Machine-learning estimates, not calculations

{"formula": "SiC₂N₄(111) (Pn3̄m) on a RbHoSe₂(101̄4) (R3̄m) substrate", "xc": "estimated r2SCAN+rVV10", "work of separation [J m⁻²]": 0.8}
{"formula": "CuAl2-type Ta₂Si(112) covered by Pb(001)", "xc": "estimated r2SCAN+rVV10", "remark": "this method has passed no lab check, and failed one on pairs that react", "work of separation [J m⁻²]": 1.8}